Values estimated by a neural network for real and hypothetical materials (not simulated directly).

Q: What does ML-r²SCAN give for monoclinic Ca<sub>4</sub>GaPtSn<sub>2</sub> (P2/m, #10)?
A: The intensity reflection coefficient at 633 nm is 56 %.

Q: What does ML-r²SCAN give for tetragonal Ba<sub>3</sub>Se (P4/mmm, #123)?
A: The intensity reflection coefficient at 633 nm is 41 %.